Estimated by a model fitted to DFT

Calculations on P6/mmm YSi2(10-10) on Pbca ZnSb(100) with surrogate r2SCAN+rVV10 (remark: this method failed a lab check: work of separation) yield a W_sep of 0.8 J/m2. Calculations on ThNi2(10-10) (P6/mmm) grown on MoP2(021) (Cmc2_1) with surrogate r2SCAN+rVV10 yield a W_sep of 4 J/m2. Calculations on Pnma PtSi(101) on I41/amd HfSiO4(101) with surrogate r2SCAN+rVV10 (remark: this method failed a lab check: work of separation) yield a W_sep of 1.1 J/m2. Calculations on YGa2(10-11) (P6/mmm) grown on LaVO4(010) (P2_1/c) with surrogate r2SCAN+rVV10 (remark: this method failed a lab check: work of separation) yield a W_sep of 1.2 J/m2. Calculations on R-3m KLaO2(0001) on Pnma GeS(100) with surrogate r2SCAN+rVV10 yield a W_sep of 0.2 J/m2. With surrogate r2SCAN+rVV10, we obtain for NbB2(0001) (P6/mmm) grown on SiO2(101) (P4_12_12) (remark: this method failed a lab check: work of separation) a W_sep of 2.6 J/m2. Calculations on AuZn(100) (Pm-3m) grown on CaTe(100) (Fm-3m) with surrogate r2SCAN+rVV10 (remark: this method failed a lab check: work of separation) yield a W_sep of 0.9 J/m2. With surrogate r2SCAN+rVV10, we obtain for NiAl(110) (Pm-3m) grown on BaTiF6(10-10) (R-3m) (remark: this method failed a lab check: work of separation) a W_sep of 0.4 J/m2.